Estimated by a model fitted to DFT

## m-HfO<sub>2</sub>, Li at an interstitial site neighboring H at an interstitial site
ML-estimated HSE results
binding energy for (H<sub>i</sub>–Li<sub>i</sub>)′′ formed from H<sub>i</sub>′ + Li<sub>i</sub>′ (> 0 is attractive): 0.06 eV